Ca3Ir(CN)3 (space group #176), calculated at 300 K; ML-r2SCAN meta-GGA; lattice thermal conductivity κ_pure of isotopically pure material: 1.87 W/(m·K)
NaLi3Al2F10 (space group #164), calculated at 300 K; ML-r2SCAN meta-GGA; lattice thermal conductivity κ_pure of isotopically pure material: 3.17 W/(m·K)
Zn2Ge3O8 (space group #12), temperature: 300; ML-r2SCAN meta-GGA; average lattice thermal conductivity κL at 300 K without isotope scattering (Boltzmann transport equation, r2SCAN): 14.4 W/(m·K)
Rb2WF6 (space group #119), calculated at 300 K; ML-r2SCAN+U; lattice thermal conductivity κ_pure of isotopically pure material: 0.84 W/(m·K)
GeSiAs (space group #166); ML-r2SCAN meta-GGA; average lattice thermal conductivity κL at 300 K without isotope scattering (Boltzmann transport equation, r2SCAN): 42 W/(m·K)
gallium orthotantalate (space group #60), temperature: 300; ML-r2SCAN meta-GGA; average lattice thermal conductivity κL at 300 K without isotope scattering (Boltzmann transport equation, r2SCAN): 8.1 W/(m·K)
CrV2O6 (space group #7), calculated at 300 K; ML-r2SCAN+U; lattice thermal conductivity κ_pure of isotopically pure material: 8.9 W/(m·K)
GaTb(PO4)2 (space group #5), calculated at 300 K; ML-r2SCAN meta-GGA; lattice thermal conductivity κ_pure of isotopically pure material: 3.06 W/(m·K)
CuMg2V2O8 (space group P21/c), at 300 K; ML-r2SCAN meta-GGA; lattice thermal conductivity κ_pure of isotopically pure material: 6.9 W/(m·K)
MnPdTeO6 (space group P-31c), at 300 K; ML-r2SCAN+U; lattice thermal conductivity κ_pure of isotopically pure material: 12.8 W/(m·K)
Cu3Al2CrO6 (space group C2/m), at 300 K; ML-r2SCAN meta-GGA; lattice thermal conductivity κ_pure of isotopically pure material: 48 W/(m·K)
HoCrO4Br (space group #2), calculated at 300 K; ML-r2SCAN+U; lattice thermal conductivity κ_pure of isotopically pure material: 1.54 W/(m·K)